Surrogate-model predictions for real and hypothetical materials (not calculations):

We ran ML-r²SCAN on ZrCa on an a-HfSiO4 substrate (remark: a learned potential made the glass; this method failed a lab check) and found that its effective workfunction Φ_eff is 3.7 eV.
We ran ML-r²SCAN on OsY on an a-ZrO2 substrate (remark: a learned potential made the glass; this method failed a lab check) and found that its effective workfunction Φ_eff is 3.5 eV.
When TaAg on an a-HfSiO4 substrate is calculated with ML-r²SCAN (remark: a learned potential made the glass; this method failed a lab check), the effective workfunction Φ_eff is 4.1 eV.
When crystalline Ba3Y on amorphous HfSiO4 with 2 O/nm² between them is calculated with ML-r²SCAN (remark: a learned potential made the glass; this method failed a lab check), the effective workfunction Φ_eff is 3.6 eV.
When PtSi on an a-HfO2 substrate is calculated with ML-r²SCAN (remark: a learned potential made the glass; this method failed a lab check), the effective workfunction Φ_eff is 4.2 eV.
We ran ML-r²SCAN on crystalline V3Ru on an a-Al2O3 substrate (remark: a learned potential made the glass; this method failed a lab check) and found that its effective workfunction Φ_eff is 4.1 eV.
When Be3W on an a-Al2O3 substrate is calculated with ML-r²SCAN (remark: a learned potential made the glass; this method failed a lab check), the effective workfunction Φ_eff is 3.8 eV.
We ran ML-r²SCAN on Ag3Ir on an a-HfSiO4 substrate (remark: a learned potential made the glass; this method failed a lab check) and found that its effective workfunction Φ_eff is 4.3 eV.
We ran ML-r²SCAN on crystalline Au3C on an a-HfO2 substrate, with 2 O/nm² at the interface (remark: a learned potential made the glass; this method failed a lab check) and found that its effective workfunction Φ_eff is 5.3 eV.
When crystalline Ti3MoC4 on amorphous HfO2 is calculated with ML-r²SCAN (remark: a learned potential made the glass; this method failed a lab check), the effective workfunction Φ_eff is 4.3 eV.
We ran ML-r²SCAN on largely disordered OsLa on an a-HfO2 substrate, with 4.5 O/nm² at the interface (remark: a learned potential made the glass; this method failed a lab check) and found that its effective workfunction Φ_eff is 3.4 eV.
When crystalline Nb3MoN4 on amorphous HfO2 is calculated with ML-r²SCAN (remark: a learned potential made the glass; this method failed a lab check), the effective workfunction Φ_eff is 3.7 eV.
We ran ML-r²SCAN on Re3Y on an a-HfO2 substrate, with 4.5 O/nm² at the interface (remark: a learned potential made the glass; this method failed a lab check) and found that its effective workfunction Φ_eff is 3.7 eV.
When Hf3Ta on amorphous HfSiO4 is calculated with ML-r²SCAN (remark: a learned potential made the glass; this method failed a lab check), the effective workfunction Φ_eff is 3.9 eV.
When largely disordered Cd3Ca on an a-Al2O3 substrate is calculated with ML-r²SCAN (remark: a learned potential made the glass; this method failed a lab check), the effective workfunction Φ_eff is 3.5 eV.
We ran ML-r²SCAN on crystalline Zr3TaC4 on an a-HfO2 substrate, with 7 O/nm² at the interface (remark: a learned potential made the glass; this method failed a lab check) and found that its effective workfunction Φ_eff is 3.7 eV.
We ran ML-r²SCAN on crystalline MoTiCu2 on amorphous ZrO2 (remark: a learned potential made the glass; this method failed a lab check) and found that its effective workfunction Φ_eff is 3.8 eV.
We ran ML-r²SCAN on largely disordered Cr3Ta on amorphous SiO2 (remark: a learned potential made the glass; this method failed a lab check) and found that its effective workfunction Φ_eff is 3.9 eV.
We ran ML-r²SCAN on crystalline W3NiN4 on an a-HfO2 substrate, with 7 O/nm² at the interface (remark: a learned potential made the glass; this method failed a lab check) and found that its effective workfunction Φ_eff is 5.3 eV.
When Cr3Sr on amorphous SiO2 is calculated with ML-r²SCAN (remark: a learned potential made the glass; this method failed a lab check), the effective workfunction Φ_eff is 3.0 eV.
When PtMg on an a-HfO2 substrate is calculated with ML-r²SCAN (remark: a learned potential made the glass; this method failed a lab check), the effective workfunction Φ_eff is 3.7 eV.
We ran ML-r²SCAN on Ta3Ir on an a-Al2O3 substrate (remark: a learned potential made the glass; this method failed a lab check) and found that its effective workfunction Φ_eff is 3.9 eV.
When IrSb on an a-SiO2 substrate is calculated with ML-r²SCAN (remark: a learned potential made the glass; this method failed a lab check), the effective workfunction Φ_eff is 4.5 eV.
When largely disordered Rh3Ni on an a-HfO2 substrate is calculated with ML-r²SCAN (remark: a learned potential made the glass; this method failed a lab check), the effective workfunction Φ_eff is 4.8 eV.